Estimates from a network trained on simulations for real and hypothetical materials.

With ML-DFT-HSE06, we obtain for NbTlLi6O6 (space group R-3m) a predicted electronic band gap of 3.98 eV.